formula & space group & case & method & remark & result \\
\hline
Cd2ZnCaCs4F12 & Fm-3m & - & ML-hybrid DFT (HSE06) & - & predicted energy band gap 6.35 eV \\
Li2Cd2SbP & R3m & - & ML-r2SCAN+rVV10 & without LO-TO splitting & highest Γ-point phonon frequency 323 cm⁻¹ \\
SiO2/HfO2 (amorphous, oxide dipole layer with Na/Be = 75/25) & - & - & ML-DFT (r2SCAN) & a learned potential made the glass; this method failed a lab check; the HfO2 is largely crystalline & gate threshold voltage shift -1.317 V \\
Bi2Ca2O7 & Imma & - & ML-hybrid DFT (HSE06) & - & predicted energy band gap 1.79 eV \\
Ba3As2O8 & R-3m & - & ML-r2SCAN+rVV10 & - & isotopically pure average lattice thermal conductivity at 300 K (r2SCAN, BTE) 1.56 W/(m·K) \\
BN & P63/mmc & N_{B} & ML-DFT (r2SCAN) & further charges may be stable & E(+1/0) - E_VBM 1.91 eV \\
SrY2Ir2 & I4/mmm & (001) surface & ML-DFT (r2SCAN) & - & work function Φ 2.54 eV \\
silicon(111) covered by platinum monobismuthide & - & - & ML-r2SCAN with HSE06 band edges & this method failed a lab check & n-type Schottky barrier height 0.70 eV \\
diamond(110) covered by Zr2Ag & - & - & ML-r2SCAN with HSE06 band edges & this method failed a lab check & n-type Schottky barrier height 4.36 eV \\
hexagonal gallium nitride (11-20) contacted by tetragonal CoPt(001) & - & - & ML-r2SCAN+rVV10 with HSE06 band edges & this method failed a lab check & n-type Schottky barrier height 1.19 eV \\
gallium nitride (0001) covered by Zr2Ni & - & - & ML-r2SCAN with HSE06 band edges & this method failed a lab check & n-type Schottky barrier height 0.67 eV \\
TiSiSe6 & C2/m & - & ML-r2SCAN+rVV10 & - & effective mass of holes 0.62 m_e \\
LiInS2 & I-42d & - & ML-r2SCAN, averaged at 300 K, over all directions & - & ⟨m_h*⟩ 1.11 m_e \\
Ta5FeRu4 & P-4m2 & - & ML-DFT (r2SCAN) & - & bulk resistivity at room temperature 48 uOhm cm \\
TaLiF6 & R-3 & V_{F} & ML-r2SCAN with HSE06 band edges & further charges may be stable & E(+1/0) - E_VBM 6.78 eV \\
Ti2MoSn & P4/mmm & - & ML-DFT (r2SCAN) & - & formation energy -0.31 eV atom⁻¹ \\